compound	space group	case	functional	remark	result
ZrNi2Si2 in contact with β-Ga2O3(-201)	-	-	ML-r2SCAN with HSE06 band edges	this method failed a lab check	electron barrier -0.20 eV
CuPS3 (1 1 0) surface	#136	-	ML-r2SCAN	-	ionization potential 5.53 eV
SrGe5(P2Se6)3	Pc	-	ML-HSE06, on the structure from r2SCAN+rVV10	-	electronic permittivity in HSE06 7.71
Ni2B(211) contact on cubic ZnS(110)	-	-	ML-r2SCAN+rVV10 with HSE06 band edges	this method failed a lab check	electron barrier 1.33 eV
Mg2CrO4	Fd-3m	-	ML-r2SCAN	without LO-TO splitting	highest zone-center phonon frequency 773 cm⁻¹
K3V4Fe5O18	#2	-	ML-r2SCAN+U	without LO-TO splitting	highest zone-center phonon frequency 921 cm⁻¹
Tl(0001) bonded to MgTiO3(0001)	-	-	ML-r2SCAN+rVV10 with HSE06 band edges	-	electron barrier 1.63 eV
Y5Si3(0001) contact on CdF2(111), fit 3	-	-	ML-r2SCAN+rVV10 with HSE06 band edges	this method failed a lab check	electron barrier 0.14 eV
Ag2CdO4	I41/a	-	ML-r2SCAN	-	mean electron effective mass 2.07 electron masses
Na2NiLuO4	#10	-	ML-HSE06	-	predicted band gap 1.66 eV
Zr2Sc24GaC9	#146	-	ML-r2SCAN	-	resistivity at 300 K 132 μΩ cm
Y5AgSe8	#12	-	ML-r2SCAN	-	bulk modulus 50.0 GPa
CdNiPd3O8	#166	absolute temperature 300 K	ML-r2SCAN+U	-	isotopically pure lattice thermal conductivity 18.4 W/(m K)
Ca3Al2Si3O12	#230	F_{O} center, defect formation energy minimized over growth conditions	ML-r2SCAN with HSE06 band edges	further charges may be stable	formation energy with Fermi level in mid gap 0.53 eV
Si10Sb61Se29 glass (at.%)	-	-	an ML model of a learned potential	-	density 5.29 g/cm³
CaMgO2	Cmc21	-	ML-r2SCAN, quasi-harmonic to first order	-	mean linear thermal expansion at 300 K by r2SCAN 9.7 10⁻⁶/K
TiFe2Ga in contact with β-Ga2O3(-201)	-	-	ML-r2SCAN with HSE06 band edges	this method failed a lab check	electron barrier -0.20 eV
AcS4B	P6/mmm	S migration by the vacancy mechanism, path: the easiest	ML-r2SCAN on a learned potential's paths	-	migration barrier 0.68 eV
Sr2PtZrO6	#12	-	ML-r2SCAN	-	hole mass 2.43 m_e
Pd(001) bonded to BAs(110)	-	-	ML-r2SCAN+rVV10 with HSE06 band edges	-	electron barrier 1.60 eV
In0.5Ga0.5As0.9375Sb0.0625/In0.3125Al0.6875As on InP(001)	-	-	ML-HSE06 + spin-orbit coupling	this method failed a lab check	electron barrier from the first layer into the second 0.79 eV
LiSc2O (0001) surface	#166	-	ML-r2SCAN	-	work function 3.19 eV
(SiO2)0.459(HfO2)0.365(Al2O3)0.176 glass	-	-	ML-r2SCAN with HSE06's shift	a learned potential made the glass; this method failed a lab check	predicted Tauc gap 6.05 eV
Sb(01-12)–ML SnO interface	-	-	ML-r2SCAN+rVV10	-	unrelaxed work of separation 0.30 J/m²